A fitted model's guesses for possibly hypothetical materials (not calculations).

- amorphous SiO2/HfO2 gate stack with 75% Pb–25% Bi oxide dipole layer: ML-DFT (r2SCAN) (remark: a learned potential made the glass; this method failed a lab check; the HfO2 is largely crystalline) Vth change -0.874 V
- amorphous SiO2/HfO2 with an oxide layer of 50% Mo and 50% Th: ML-DFT (r2SCAN) (remark: a learned potential made the glass; this method failed a lab check; the HfO2 is largely crystalline) Vth change -0.275 V
- amorphous SiO2/HfO2 gate stack with 75% Ga–25% Bi oxide dipole layer: ML-DFT (r2SCAN) (remark: a learned potential made the glass; this method failed a lab check; the HfO2 is largely crystalline) Vth change -0.164 V
- amorphous SiO2/HfO2 gate stack with 75% In–25% Ta oxide dipole layer: ML-DFT (r2SCAN) (remark: a learned potential made the glass; this method failed a lab check; the HfO2 is largely crystalline) Vth change -0.116 V
- amorphous SiO2/HfO2 interface with 3.6×10¹⁴ zirconium atoms per cm² added as an oxide layer: ML-DFT (r2SCAN) (remark: a learned potential made the glass; this method failed a lab check; the HfO2 is largely crystalline) Vth change -0.091 V
- amorphous SiO2/HfO2 with an oxide layer of 75% V and 25% La: ML-DFT (r2SCAN) (remark: a learned potential made the glass; this method failed a lab check; the HfO2 is largely crystalline) Vth change -0.323 V
- amorphous SiO2/HfO2 gate stack with 75% P–25% Al oxide dipole layer: ML-DFT (r2SCAN) (remark: a learned potential made the glass; this method failed a lab check; the HfO2 is largely crystalline) Vth change -0.281 V
- amorphous SiO2/HfO2 with an oxide layer of 50% Ba and 50% Nd: ML-DFT (r2SCAN) (remark: a learned potential made the glass; this method failed a lab check; the HfO2 is largely crystalline) Vth change -1.039 V
- amorphous SiO2/HfO2 with an oxide layer of 50% Nb and 50% Te: ML-DFT (r2SCAN) (remark: a learned potential made the glass; this method failed a lab check; the HfO2 is largely crystalline) Vth change -0.635 V
- amorphous SiO2/HfO2 gate stack with 50% Mg–50% Tl oxide dipole layer: ML-DFT (r2SCAN) (remark: a learned potential made the glass; this method failed a lab check; the HfO2 is largely crystalline) Vth change -0.831 V
- amorphous SiO2/HfO2 gate stack with 75% Al–25% Lu oxide dipole layer: ML-DFT (r2SCAN) (remark: a learned potential made the glass; this method failed a lab check; the HfO2 is largely crystalline) Vth change 0.025 V
- (Yb,U)Ox-inserted amorphous SiO2/HfO2 at a cation dose of 10.9×10¹⁴ cm⁻² (50% Yb, 50% U): ML-DFT (r2SCAN) (remark: a learned potential made the glass; this method failed a lab check; the HfO2 is largely crystalline) Vth change -0.111 V